Estimates for ideal, clean interfaces

scandium(0001) in contact with magnesium carbonate (101̄4)
functional: ML-estimated r2SCAN+rVV10
remark: this method failed a lab check: a work of adhesion's change between two substrates
ideal work of separation: 0.98 J m-2

hexagonal ruthenium(101̄0)/Cu3Au-type NbIr₃(100)
functional: ML-estimated r2SCAN+rVV10
ideal work of separation: 6.16 J m-2

hexagonal Nb₃Se₄(112̄0)/trigonal lanthanum oxide (0001)
functional: ML-estimated r2SCAN+rVV10
remark: this method failed a lab check: work of separation
ideal work of separation: 0.75 J m-2

magnesium(0001) in contact with layered boron nitride-structured boron nitride (0001)
functional: ML-estimated r2SCAN+rVV10
remark: this method failed its lab check
ideal work of separation: 0.23 J m-2

Pm-3m ScPt3(111) on Fm-3m Pd(110)
functional: ML-estimated r2SCAN+rVV10
ideal work of separation: 3.47 J m-2

orthorhombic iron carbide (110)/orthorhombic CaAg(010)
functional: ML-estimated r2SCAN+rVV10
ideal work of separation: 2.15 J m-2

MgCu2-type HfMo₂(111)/CrB-type tantalum monoboride (111)
functional: ML-estimated r2SCAN+rVV10
ideal work of separation: 5.43 J m-2

Fm-3m Rh2P(111) on Imma Ca3GeO(110)
functional: ML-estimated r2SCAN+rVV10
remark: this method failed a lab check: work of separation
ideal work of separation: 2.14 J m-2

Pnma La2TiO5(100) on Fm-3m NaI(110)
functional: ML-estimated r2SCAN+rVV10
ideal work of separation: 0.61 J m-2

body-centered cubic molybdenum(100)/rhombohedral bismuth(0001)
functional: ML-estimated r2SCAN+rVV10
ideal work of separation: 2.57 J m-2

cubic LaZn(110)/monoclinic lutetium tantalate (010)
functional: ML-estimated r2SCAN+rVV10
remark: this method failed a lab check: work of separation
ideal work of separation: 1.08 J m-2

rhodium(111) in contact with lanthanum gallate (120)
functional: ML-estimated r2SCAN+rVV10
remark: this method failed a lab check: a work of adhesion's change between two substrates
ideal work of separation: 1.74 J m-2

orthorhombic Li₂PdO₂(011)/trigonal SrMg₂N₂(0001)
functional: ML-estimated r2SCAN+rVV10
ideal work of separation: 0.93 J m-2

zinc-blende boron nitride (110)/cubic SnF₃(110)
functional: ML-estimated r2SCAN+rVV10
ideal work of separation: 1 J m-2

cubic MgAu(111)/cubic TaIr₃(110)
functional: ML-estimated r2SCAN+rVV10
ideal work of separation: 3.78 J m-2

Im-3m Mo(110) on Fm-3m ZrC(100)
functional: ML-estimated r2SCAN+rVV10
ideal work of separation: 3.51 J m-2

AlB2-type ytterbium disilicide (112̄0)/hexagonal beryllium(0001)
functional: ML-estimated r2SCAN+rVV10
ideal work of separation: 1.72 J m-2

hexagonal zinc(0001)/tetragonal CuAu(101)
functional: ML-estimated r2SCAN+rVV10
ideal work of separation: 2.09 J m-2

Fd-3m ZrMo2(110) on Pnma SrRuO3(010)
functional: ML-estimated r2SCAN+rVV10
ideal work of separation: 4.94 J m-2

tetragonal ditungsten boride (001)/cubic ZrRu(110)
functional: ML-estimated r2SCAN+rVV10
ideal work of separation: 5.02 J m-2

potassium(110) in contact with N-ended tungsten carbide-structured tantalum nitride (101̄2)
functional: ML-estimated r2SCAN+rVV10
remark: this method has passed no lab check, and failed one on pairs that react
ideal work of separation: 1.32 J m-2

Bi(0001) on Si-ended CoSi(111) (FeSi structure)
functional: ML-estimated r2SCAN+rVV10
remark: this method has passed no lab check, and failed one on pairs that react
ideal work of separation: 1.44 J m-2

I4/mcm Ir3Si(101) on I4/mmm ZrH2(112)
functional: ML-estimated r2SCAN+rVV10
ideal work of separation: 3.35 J m-2

tetragonal tin(100)/tetragonal diiron boride (101)
functional: ML-estimated r2SCAN+rVV10
ideal work of separation: 2.53 J m-2